Estimates, from a fitted model

Each compound, then its ML-estimated Hill shear modulus [GPa]
Ti₆MnSiC₄ = 130
Gd2CoSi3 (Fd-3m) = 70
SiBMo = 180
ErFe3(GaO3)4 (R32) = 80
TaSbCr₂O₈ = 110
Al5Ru = 61
Tm₀.₉Tb₀.₁ = 28
hexagonal Ti₃Si₀.₆Ge₀.₄C₂ (P6₃/mmc, #194) = 140
Sm₂MgAl₂S₇ = 31
Ni1.98V0.97Ga0.25Al0.8 = 57
Ge₀.₉₉Al₀.₀₁ = 46
Mo₅GeC₂ = 120
Pt0.15Zn0.85 = 46
Al₃Ni₅Ge₂ = 56
Mn₁.₂Mg₀.₈SiO₄ = 68
TaSb₀.₉Ru₀.₁O₄ = 54
Cd₄Si₃C = 33
CrSiAu = 53
AlMn2C = 90
Rb₂TiI₆ = 5.7
Ho₀.₇Y₀.₃ = 25
CoBr₃F₁₂ = 9
Ti3Si0.08Ge0.92C2 = 130
Nb3.4Ge0.6 (Pm-3n) = 75